Estimated by a model fitted to DFT

surrogate HSE gives the Cu$_{i}$-P$_{O}$ complex in sinoite (disilicon dinitride oxide) (remark: shallow levels aren't counted) a transition level (0/2-) above E$_v$ of 5.52 eV. ML-HSE predicts that the W$_{Hf}$-As$_{O}$ complex in monoclinic hafnia (remark: shallow levels aren't counted) has a donor ionization energy (+/0) of 2.35 eV. surrogate HSE predicts that P on Si's site next to interstitial C in α-quartz SiO2 (P3221) (remark: shallow levels aren't counted) has a donor ionization energy (+/0) of 3.78 eV. ML-HSE gives the Zn$_{Si}$-Pt$_{Si}$ complex in 4H-silicon carbide (P6$_3$mc) a binding energy (energy released on pairing) for neutral pair from neutral constituents of 0.92 eV. ML-estimated HSE predicts that the I$_{O}$-Cd$_{Ga}$ complex in monoclinic gallium(III) oxide has a binding energy (energy released on pairing) for Cd$_{Ga}^{×}$ + I$_{O}^{•}$ ⇌ (Cd$_{Ga}$–I$_{O}$)$^{•}$ of 0.92 eV. ML-r²SCAN predicts that hafnium interstitial migration in rhombohedral yttrium oxyfluoride (R$\bar{3}$m) (charge state +4) has a migration barrier of 2.51 eV. surrogate HSE gives Sn on Si's site next to Sn on Si's site in β-Si3N4 (P63/m) a binding energy (energy released on pairing) for Fermi energy at the valence band edge of -0.18 eV. surrogate HSE predicts that the V$_{N}$-Li$_{B}$ complex in h-boron nitride has a binding energy (energy released on pairing) for Fermi energy at mid-gap of 5.33 eV.